Read every value below as a machine-learned estimate of what the stated method would give, not as a calculation or measurement. Some random noise has been added.

What does surrogate HSE give for the total association energy (energy released when the vacancy and all dopants come together, all species neutral) of a complex of one vacancy and one Se and one Sb on adjoining lattice sites in diamond cubic Si? 4.0 eV.
Here the total cluster binding energy for a dopant-vacancy complex of composition Al2CV in Ge (germanium) (remark: all defects neutral) is given by surrogate HSE as about 1.1 eV.
Modelling As at a substitutional site complexed with Hf at a substitutional site (AsGe–HfGe) in Ge (germanium) with surrogate HSE, one finds that the E$_{bind}$ for neutral defects (energy released on pairing) is about 1.19 eV.
In the surrogate HSE description of diamond cubic silicon containing the lithium interstitial attached to a dopant-vacancy complex of composition C3V (remark: all defects neutral), the binding energy of the added interstitial is 3.1 eV.
We consider the In(Ge)–Znᵢ center in zinc-blende SiGe (F-43m, ordered alloy), for which the surrogate HSE binding energy of the complex for neutral pair from neutral constituents (isolated defects minus complex) is about 2.1 eV.
If you need the binding energy (neutral pair from neutral constituents, energy cost of separating the pair) for the S–Al complex (S_i–Al_Ge) in α-Ge, surrogate HSE gives 0.9 eV.
The surrogate HSE binding energy (positive if they attract) (between neutral defects) for Ag on Ge's site next to H on Ge's site in zinc-blende SiGe (F-43m, an ordered alloy) is 1.1 eV.
Density functional theory with surrogate HSE puts the binding energy (positive if they attract) (between neutral defects) for the iron-silver pair (Fe_{Si}–Ag_{i}) in zinc-blende Si0.5Ge0.5 (F-43m, #216, chemically ordered alloy) at 1.93 eV.
For a Pd_Si-H_Si pair in zincblende Si₀.₅Ge₀.₅ (#216, an ordered alloy), the association energy (positive if bound) for neutral pair from neutral constituents expected from surrogate HSE is about 1.3 eV.
Note that the surrogate HSE trap binding energy (last interstitial only, all species neutral, positive if trapped) for a vacancy with two Sn on neighbouring lattice sites in Si-I after capturing the Cr_i defect is 1.96 eV.
Result for the defect in Si-I made by adding an extra ruthenium atom between lattice sites to a vacant site bordered by one Sb in substitutional positions, surrogate HSE level, trapping energy (energy released when the neutral cluster binds one more neutral interstitial): 3.4 eV.
